Estimates for ideal, clean interfaces

ML-predicted r2SCAN+rVV10 run on YCuS2(100) covered by AgScSe2(10-12) finished: ideal work of separation (W_sep) = 0.83 J/m²
ML-predicted r2SCAN+rVV10 run on SrCuAs(0001) covered by Pd(100) (remark: this method failed a lab check: work of separation) finished: ideal work of separation (W_sep) = 1.4 J/m²
ML-predicted r2SCAN+rVV10 run on Nb(110) covered by Sb2Te(0001) finished: ideal work of separation (W_sep) = 2.3 J/m²
ML-predicted r2SCAN+rVV10 run on F-43m BP(110) on R-3c ScBO3(10-11) finished: ideal work of separation (W_sep) = 0.42 J/m²
ML-predicted r2SCAN+rVV10 run on K3P(0001) covered by Zr(0001) (remark: this method failed a lab check: work of separation) finished: ideal work of separation (W_sep) = 0.79 J/m²
ML-predicted r2SCAN+rVV10 run on I4/mcm W5Si3(110) on Fm-3m Na2Se(110) (remark: this method failed a lab check: work of separation) finished: ideal work of separation (W_sep) = 1.06 J/m²
ML-predicted r2SCAN+rVV10 run on KLaO2(10-14) covered by Co2MnSn(100) (remark: this method failed a lab check: work of separation) finished: ideal work of separation (W_sep) = 1.28 J/m²
ML-predicted r2SCAN+rVV10 run on Cmce CoGe2(110) on Pm-3m YB6(110) finished: ideal work of separation (W_sep) = 2.9 J/m²
ML-predicted r2SCAN+rVV10 run on Pd5B2(100) covered by WC(11-20) finished: ideal work of separation (W_sep) = 4.44 J/m²
ML-predicted r2SCAN+rVV10 run on Bi4Si3O12(110) covered by HfSe3(001) finished: ideal work of separation (W_sep) = 0.24 J/m²
ML-predicted r2SCAN+rVV10 run on CaWO4(001) covered by BaCO3(101) finished: ideal work of separation (W_sep) = 0.73 J/m²
ML-predicted r2SCAN+rVV10 run on InP(100) covered by HfTe3(001) (remark: this method failed a lab check: work of separation) finished: ideal work of separation (W_sep) = 0.4 J/m²
ML-predicted r2SCAN+rVV10 run on Ba2BiSbO6(01-12) covered by Ac(100) (remark: this method failed a lab check: work of separation) finished: ideal work of separation (W_sep) = 1.01 J/m²
ML-predicted r2SCAN+rVV10 run on PbZrO3(001) covered by Al(110) (remark: this method failed a lab check: work of separation) finished: ideal work of separation (W_sep) = 1.37 J/m²
ML-predicted r2SCAN+rVV10 run on SrY2O4(100) covered by CoAl(111) (remark: this method failed a lab check: work of separation) finished: ideal work of separation (W_sep) = 1.11 J/m²
ML-predicted r2SCAN+rVV10 run on Li(110) covered by V2GaC(0001) finished: ideal work of separation (W_sep) = 2.23 J/m²
ML-predicted r2SCAN+rVV10 run on CaI2(0001) covered by LaCd(110) (remark: this method failed a lab check: work of separation) finished: ideal work of separation (W_sep) = 0.3 J/m²
ML-predicted r2SCAN+rVV10 run on TaN(10-10) (P-62m) covered by V3B2(110) finished: ideal work of separation (W_sep) = 5.1 J/m²
ML-predicted r2SCAN+rVV10 run on TaON(11-1) covered by TiAl(001) (remark: this method failed a lab check: work of separation) finished: ideal work of separation (W_sep) = 3.79 J/m²
ML-predicted r2SCAN+rVV10 run on MgO(100) covered by NbSe2(0001) (remark: this method failed a lab check: work of separation) finished: ideal work of separation (W_sep) = 0.57 J/m²
ML-predicted r2SCAN+rVV10 run on Pd3Te2(010) covered by TiAl3(001) finished: ideal work of separation (W_sep) = 3.32 J/m²
ML-predicted r2SCAN+rVV10 run on GdVO4(110) covered by Hf2Ge(101) (remark: this method failed a lab check: work of separation) finished: ideal work of separation (W_sep) = 1.82 J/m²
ML-predicted r2SCAN+rVV10 run on Pm-3m TbMg(111) on Pm-3n V3Ge(110) finished: ideal work of separation (W_sep) = 3.09 J/m²
ML-predicted r2SCAN+rVV10 run on Cmcm VB(001) on P63/mmc MoSe2(0001) (remark: this method failed a lab check: work of separation) finished: ideal work of separation (W_sep) = 1.02 J/m²
ML-predicted r2SCAN+rVV10 run on Si(100) covered by cubic LaAlO3(100) finished: ideal work of separation (W_sep) = 2.38 J/m²
ML-predicted r2SCAN+rVV10 run on Ir2P(110) covered by NbGe2(10-10) finished: ideal work of separation (W_sep) = 3.36 J/m²
ML-predicted r2SCAN+rVV10 run on Ni3B(010) covered by V6C5(0001) finished: ideal work of separation (W_sep) = 5.68 J/m²
ML-predicted r2SCAN+rVV10 run on Ba2Nb5O9(001) covered by TaN(10-11) (P-62m) finished: ideal work of separation (W_sep) = 1.89 J/m²
ML-predicted r2SCAN+rVV10 run on Pm-3m YZn(111) on P-3m1 PtSe2(0001) finished: ideal work of separation (W_sep) = 2.41 J/m²
ML-predicted r2SCAN+rVV10 run on MgTe2(100) covered by Pd7Se4(010) (remark: this method failed a lab check: work of separation) finished: ideal work of separation (W_sep) = 1.21 J/m²
ML-predicted r2SCAN+rVV10 run on Ca2Si(001) covered by SrTe(100) finished: ideal work of separation (W_sep) = 0.64 J/m²
ML-predicted r2SCAN+rVV10 run on Y2O3(110) covered by YbHg(110) (remark: this method failed a lab check: work of separation) finished: ideal work of separation (W_sep) = 1.83 J/m²